Calculated results with some random noise added

formula  symmetry  case  method  remark  result
sapphire (Al<sub>2</sub>O<sub>3</sub>)  -  complex formed by interstitial oxygen and carbon replacing aluminum  approximate DFT-HSE06  -  binding energy E<sub>b</sub> (energy cost of separating the pair) for C<sub>Al</sub><sup>•</sup> + O<sub>i</sub><sup>×</sup> → (C<sub>Al</sub>–O<sub>i</sub>)<sup>•</sup> 1.38 eV
monoclinic HfO<sub>2</sub>  -  complex formed by sulfur replacing oxygen and barium replacing hafnium  approximate DFT-HSE06  -  binding energy E<sub>b</sub> (energy cost of separating the pair) for Ba<sub>Hf</sub>′′ + S<sub>O</sub><sup>••</sup> → (Ba<sub>Hf</sub>–S<sub>O</sub>)<sup>×</sup> 2.19 eV
ZnTe  -  complex formed by phosphorus replacing tellurium and nitrogen replacing tellurium  approximate DFT-HSE06  the host may rearrange around N_Te–P_Te(+2)  binding energy E<sub>b</sub> (energy cost of separating the pair) for N<sub>Te</sub>′ + P<sub>Te</sub>′ + 4 h⁺ → (N<sub>Te</sub>–P<sub>Te</sub>)<sup>••</sup> 0.79 eV
HfZrO<sub>4</sub>  Pc, #7  complex formed by yttrium replacing zirconium and aluminum replacing zirconium, ordered alloy  approximate DFT-HSE06  the host may rearrange around Al_Zr–Y_Zr(+1); the host may rearrange around Al_Zr(+1)  binding energy E<sub>b</sub> (energy cost of separating the pair) for Al<sub>Zr</sub><sup>•</sup> + Y<sub>Zr</sub><sup>×</sup> → (Al<sub>Zr</sub>–Y<sub>Zr</sub>)<sup>•</sup> 1.05 eV
GaN  -  complex formed by interstitial gallium and arsenic replacing nitrogen  approximate DFT-HSE06  -  binding energy E<sub>b</sub> (energy cost of separating the pair) for p-type limit, E<sub>F</sub> = E<sub>v</sub> 0.03 eV
ZnO  -  complex formed by a zinc vacancy defect and aluminum replacing zinc  approximate DFT-HSE06  -  binding energy E<sub>b</sub> (energy cost of separating the pair) for Al<sub>Zn</sub><sup>•</sup> + v<sub>Zn</sub>′ → (Al<sub>Zn</sub>–v<sub>Zn</sub>)<sup>×</sup> 0.87 eV
zinc-blende CdTe  F-43m  Ga on Cd's site next to In on Cd's site  approximate DFT-HSE06  -  binding energy E<sub>b</sub> (energy cost of separating the pair) for neutral defects -0.2 eV
beta-Si<sub>3</sub>N<sub>4</sub>  P6<sub>3</sub>/m, #176  complex formed by a nitrogen vacancy defect and boron replacing silicon  approximate DFT-HSE06  -  binding energy E<sub>b</sub> (energy cost of separating the pair) for E<sub>F</sub> = E<sub>v</sub> + E<sub>g</sub>/2 2.65 eV